Estimates, from a fitted model

# ML-estimated bulk modulus [GPa]; ML-estimated characteristic Debye temperature [kelvins]; ML-estimated mean atomic volume [Å³ per atom]; ML-estimated Young's modulus [gigapascals]
CdHO2: 58 298 10.85 60
In2SeI: 25.4 147 31.6 30
EuNiP3: 90 350 17.59 130
LaMnPRh: 100 278 18.58 110
Ti3Si: 127 436 15.87 190
K0.96Li0.04F: 31.9 330 18.77 41
YTi6In3Pt2: 124 306 18.47 140
BaF3Na: 55 352 15.58 74
Ti3Si0.36Ge0.64C2 (#194): 175 730 12.16 320
SrTiGe4N7: 142 531 12.68 210
TmBPt3: 195 270 15.12 200
TiGeO4: 215 675 10.06 260
K2IrO3: 58 271 16.15 65
BTe: 37.9 257 21.2 66
HgRh2S4: 112 242 18.48 90
CsYF4: 42.5 259 18.49 50
As4ClH4NO6: 25.0 270 13.14 35
Mg0.63Ru0.37: 101 345 16.92 120
Sn2BrF3: 17.9 151 21.4 21
Mg3Sb1.4925Bi0.199As0.2985Te0.01: 43.9 228 25.6 42
Na2Zn0.9Cu0.1Br4: 15.4 154 29.3 17
Ho2Co2S2O3: 105 317 14.53 130
Li4CoTeO6: 102 535 9.36 140
V0.85Al0.15H2: 112 650 7.03 130